Machine-learning estimates, not calculations

The first-neighbour pair formed by substitutional Sc on the Zn site and an extra Cu atom between lattice sites in wurtzite ZnO was studied in surrogate HSE06, where its E_B (neutral) equals -0.41 eV.
A Fe atom at an interstitial site next to a Ni interstitial in molybdenite (MoS2) (P63/mmc) was studied in surrogate HSE06, where its binding energy when E_F lies at the valence band's top equals -0.53 eV.
Within ML-estimated r2SCAN, mobile interstitial Mn, q = 0 in YOF (R-3m) (rhombohedral) is found to have a migration barrier of 1.74 eV.
Within ML-predicted HSE06, Sn replacing a Zr atom beside Ba replacing a Zr atom in monoclinic ZrO2 (P21/c) is found to have a fixed-charge binding energy for Ba_Zr(+1) + Sn_Zr(0) → Ba_Zr–Sn_Zr(+1) of 0.65 eV.
The Te_O-Y_Hf complex in HfO2 (Pca21) was studied in estimated HSE06 (remark: shallow levels aren't counted), where its transition level below conduction band (+3/+1) equals 4.68 eV.
A single Sr atom replacing Ga with the Be-on-Ga substitution as its nearest neighbour in β-Ga2O3 was studied in ML-estimated HSE06, where its complex binding energy for total charge -2 equals -0.03 eV.
Within estimated r2SCAN, vacancy-mediated Se_O (V_O partner) [+2] in Y2O3 (bixbyite) is found to have a migration barrier of 2.1 eV.
The nearest-neighbour configuration of the As-on-Sn substitution and a single As atom replacing O in rutile SnO2 (P42/mnm) was studied in ML-predicted HSE06 (remark: shallow levels aren't counted), where its ε(+2/+1) − E_V equals 1.66 eV.
Within surrogate HSE06, Pd at a site normally held by Si paired with the Be_i defect at nearest-neighbour distance in c-Si (remark: shallow levels aren't counted) is found to have a position of the +1/0 level above the VBM of 0.47 eV.
Within estimated r2SCAN, the 0 state of the Ge interstitial in Y3Al5O12 (Ia-3d) (garnet) is found to have a migration barrier of 0.58 eV.
Within ML-predicted HSE06, the Pt_Ge-Sn_Ge complex in zinc-blende SiGe (an ordered alloy) (remark: shallow levels aren't counted) is found to have a charge transition level (-1/-2) below the conduction band minimum of 0.03 eV.
A single Mo atom replacing W directly beside C on the W sublattice in bulk 2H-WS2 was studied in ML-estimated HSE06 (remark: shallow levels aren't counted), where its location of ε(0/-1) above the valence band edge equals 0.43 eV.
Within ML-estimated HSE06, a nearest-neighbor pair of Sn in place of one Si atom and Si replacing a N atom in beta-Si3N4 is found to have a binding energy evaluated at mid-gap of 1.24 eV.
Within estimated HSE06, the Pd_C-F_i pair in 4H-SiC (P63mc) is found to have a Fermi-level-dependent binding energy at mid-gap of 1.16 eV.
Within ML-r2SCAN, Au_i in charge state -1 in YF3 (Pnma) (orthorhombic) is found to have a migration barrier of 0.96 eV.
Within ML-estimated HSE06, Na on the Al site beside Ag in place of one Al atom in corundum (Al2O3) (remark: shallow levels aren't counted) is found to have an energy of the -3/-4 transition above the valence band top of 3.4 eV.